1. Si43Te43Zn14 glass: ML-r²SCAN+rVV10 (remark: a learned potential made the glass) Young's modulus of elasticity 37.3 GPa